Values estimated by a neural network for materials that may not exist:

Within ML-r2SCAN meta-GGA, Si dissolved in Co (hcp) at 600 K is found to have a free energy change per solute atom on segregation from the bulk to grain boundaries of -0.26 eV.
WTi2VO6 in P1, triclinic was studied in ML-r2SCAN+U, where its bulk modulus B0 equals 199 GPa.
Within an ML model of a dielectric-dependent hybrid + spin-orbit coupling, SrTiO3/La0.5Y0.5Al0.75Ga0.25O3, pseudomorphic on KNbO3(001) (remark: this method failed a lab check) is found to have a VBM of SrTiO3 relative to La0.5Y0.5Al0.75Ga0.25O3 of 0.44 eV.
Within ML-r2SCAN meta-GGA, Ni3Pt4Zn2 in C2/m, monoclinic is found to have an estimated energy gap of 0.00 eV.
Within ML-r2SCAN meta-GGA, K5Al2Ga3H20 in I-4, tetragonal is found to have a static k value of 7.1.
A neutral Cu vacancy in CuHg2InSn4 in Pmn21 (Cu-rich) was studied in ML-r2SCAN meta-GGA, where its ΔEf equals 0.31 eV.
Cs2Ac2La2Te3O4 in P-1, triclinic was studied in ML-r2SCAN meta-GGA, where its conduction-band effective mass equals 0.79 m_0.
Ti3Zn2Mg in Fd-3m, cubic was studied in ML-r2SCAN meta-GGA, where its bulk modulus B0 equals 97 GPa.
The (001) facet of Y2RhAuIn4 in Amm2, orthorhombic was studied in an ML model of the study of adsorption in HSE06 (starting from r2SCAN's structures), where its Cl adsorption energy (HSE06) equals -2.19 eV.
Within ML-r2SCAN meta-GGA, ScMg2Zn9 in R-3m, rhombohedral is found to have a Drude plasma energy ħΩ_p of 4.69 eV.
Within an ML model of a dielectric-dependent hybrid + spin-orbit coupling, KNbO3/K0.5Ag0.5Nb0.75Sb0.25O3, pseudomorphic on PrScO3(001) (remark: this method failed a lab check) is found to have a CBM of K0.5Ag0.5Nb0.75Sb0.25O3 relative to KNbO3 of 0.10 eV.
Within ML-r2SCAN+rVV10, glassy Co77Ta15O8 (2.283 g/cc) (remark: a learned potential made the glass) is found to have an E of 176 GPa.